Properties predicted by machine learning for known or invented materials (not simulated directly):

ML-r2SCAN meta-GGA run on VAu2 on AlN(0001) finished: interface energy = 1.54 J/m²
ML-r2SCAN meta-GGA run on tetragonal Sn in #141, dilute Ba impurity finished: heat of solution from its element = -1.16 eV
ML-r2SCAN+rVV10 run on triclinic PdTe2Se4I2 in #2 finished: hole mass = 0.85 m_e
ML-RPBE run on monoclinic InZnPt2(100) slab in #4 finished: adsorption energy of CO by RPBE = -1.07 eV
ML-r2SCAN on a learned potential's paths run on rhombohedral ordered Zn0.25Mg0.75S in #160, interstitial sulfur diffusion, path: the easiest finished: migration barrier = 0.57 eV
ML-r2SCAN+rVV10 run on Sr-La-Zr-O-N glass (cation ratio Sr:La:Zr = 85:8:7, N/(N+O) = 0.3) (remark: a learned potential made the glass) finished: density = 4.48 g/cm³
ML-r2SCAN+rVV10 with HSE06 band edges run on K3Bi(10-11)/rhombohedral Al2O3(01-12) heterojunction finished: valence offset (film less substrate) = 4.32 eV
ML-r2SCAN+rVV10 with HSE06 band edges run on P63/mmc CuScO2(10-10) on Cmcm Ta3N5(110) finished: valence offset (film less substrate) = 0.11 eV
ML-r2SCAN meta-GGA run on Y3MgCo in Pmma, neutral Mg vacancy, Mg-rich finished: formation energy = 1.19 eV
ML-r2SCAN+rVV10 with HSE06 band edges run on NbB2(10-11) on top of LiH(100), lattice match 2 (remark: this method failed a lab check) finished: electron barrier = 1.35 eV
ML-HSEsol run on triclinic Ga3Al3B2As8 in #2 finished: electronic permittivity = 9.9
ML-r2SCAN meta-GGA run on LaLuTeO6 in P212121, at 300 K finished: isotopically pure lattice thermal conductivity = 3.4 W/(m K)
ML-r2SCAN+rVV10 run on film of Lu2WO6(100) on InSbS3(001) (remark: this method failed a lab check) finished: work of separation = 0.67 J/m²
ML-HSE06 hybrid DFT run on monoclinic Sn3Zn3Hg4Tl2O16 in #3 finished: estimated band gap = 1.27 eV
ML-r2SCAN+U run on orthorhombic RuV5Sm3O15 in #24 (remark: 4f levels left out) finished: estimated band gap = 0.44 eV
ML-r2SCAN meta-GGA run on trigonal Ga6RhCo5 in #147 finished: formation energy = -0.24 eV per atom
ML-r2SCAN meta-GGA run on VCo4Zn3 in P4/mmm finished: formation energy = -0.04 eV per atom
ML-HSE06 hybrid DFT run on Cs2Zr7CI18 in R-3 finished: estimated band gap = 0.87 eV
ML-r2SCAN meta-GGA run on amorphous Si81Sr10Ta9 oxynitride with 33% N (remark: a learned potential made the glass) finished: formation energy = -2.25 eV/atom
ML-r2SCAN+rVV10 run on film of BiI3(01-12) on Cs2HgO2(110) (remark: this method failed a lab check) finished: work of separation = 0.32 J/m²
ML-r2SCAN+rVV10 with HSE06 band edges run on α-In2Se3 monolayer (tetrahedral In down) contacted by Ni(111) (remark: this method failed a lab check) finished: electron barrier = 0.25 eV
ML-HSE06 on a learned potential's paths run on trigonal Bi2SrO6 in #162, vacancy-mediated strontium self-diffusion, ion charge: 2, path: the easiest finished: migration barrier = 2.41 eV
ML-HSE06 hybrid DFT run on orthorhombic Ca10Sb2O7 in #36 finished: estimated band gap = 1.90 eV
ML-r2SCAN meta-GGA run on monoclinic ZnN2H4Te in #4 finished: electronic permittivity by r2SCAN = 4.38
ML-r2SCAN meta-GGA run on PbSiOx glass (Pb:Si = 54:46) (remark: a learned potential made the glass) finished: static dielectric constant = 13.1
ML-r2SCAN meta-GGA run on Cs2RbSc(CN)6 in P21/c finished: estimated band gap = 5.27 eV
ML-r2SCAN+rVV10 run on PbI2 monolayer contacted by Ir(100) finished: unrelaxed work of separation = 1.65 J/m²
ML-r2SCAN meta-GGA run on stack with a mixed oxide of vanadium (50%) and zirconium (50%) between amorphous SiO2 and amorphous HfO2 (remark: a learned potential made the glass; this method failed a lab check; the HfO2 is largely crystalline) finished: threshold shift = -0.164 V
ML-r2SCAN+rVV10 with HSE06 band edges run on PdCoO2(0001) on top of cubic CdSe(110) (remark: this method failed a lab check) finished: electron barrier = -0.17 eV
ML-r2SCAN+rVV10 run on film of CuScS2(11-20) on TaAs(001) (remark: this method failed a lab check) finished: work of separation = 2.67 J/m²
ML-r2SCAN+rVV10 run on amorphous Sb40Ga32La28 oxide (remark: a learned potential made the glass) finished: density = 5.82 g/cm³
ML-r2SCAN meta-GGA run on rhombohedral AlAgO2 in #166, at 300 K finished: isotopically pure lattice thermal conductivity = 46 W/(m K)